Surrogate-model predictions

* I4mm Pb2ZrTiO6(110) [perovskite (100)] on P63mc KSnAs(10-10): surrogate r2SCAN+rVV10 W_sep 0.88 J m⁻²
* Pm-3m LaMg(110) on Pnma FeB(001): surrogate r2SCAN+rVV10 W_sep 2.69 J m⁻²
* rhombohedral InBO3(10-11) on top of orthorhombic CsCuO(100): surrogate r2SCAN+rVV10 W_sep 1.31 J m⁻²
* hexagonal TaB2(10-11) on top of tetragonal InGaSb2(001) [zincblende (100)]: surrogate r2SCAN+rVV10 (remark: this method failed a lab check: work of separation) W_sep 1.74 J m⁻²
* zircon-type CaCrO4(100) on top of rhombohedral Tl2O(0001): surrogate r2SCAN+rVV10 W_sep 0.34 J m⁻²
* tetragonal NbPd3(101) on top of A-type Nd2O3(01-11): surrogate r2SCAN+rVV10 (remark: this method failed a lab check: work of separation) W_sep 2.16 J m⁻²
* cuprite Cu2O(111) on top of orthorhombic CaNb2O4(010): surrogate r2SCAN+rVV10 W_sep 1.42 J m⁻²
* orthorhombic FeAl3Si2(001) on top of tetragonal Sr3Ti2O7(001): surrogate r2SCAN+rVV10 (remark: this method failed a lab check: work of separation) W_sep 1.49 J m⁻²
* tetragonal TaAs(101) on top of cubic CsF(100): surrogate r2SCAN+rVV10 (remark: this method failed a lab check: work of separation) W_sep 0.23 J m⁻²
* Cmcm HfGe2(001) on P-43m Cu3TaS4(100): surrogate r2SCAN+rVV10 (remark: this method failed a lab check: work of separation) W_sep 1.19 J m⁻²
* C2/c Pd5B2(201) on Ccce AuSn4(010): surrogate r2SCAN+rVV10 W_sep 2.19 J m⁻²
* cubic NbC(100) on top of antifluorite Mg2Si(111): surrogate r2SCAN+rVV10 (remark: this method failed a lab check: work of separation) W_sep 1.05 J m⁻²
* Y(0001) on a rutile-type GeO2(110) substrate: surrogate r2SCAN+rVV10 (remark: this method failed a lab check: a work of adhesion's change between two substrates) W_sep 4.61 J m⁻²
* tetragonal Sn(101) on top of trirutile ZnSb2O6(101): surrogate r2SCAN+rVV10 (remark: this method failed a lab check: work of separation) W_sep 1.29 J m⁻²
* trigonal Sc2C(0001) on top of TaN(10-10) [P-62m]: surrogate r2SCAN+rVV10 W_sep 3.76 J m⁻²
* P4/mmm FePd(001) on P63/mmc LaSeF(10-10): surrogate r2SCAN+rVV10 (remark: this method failed a lab check: work of separation) W_sep 1.25 J m⁻²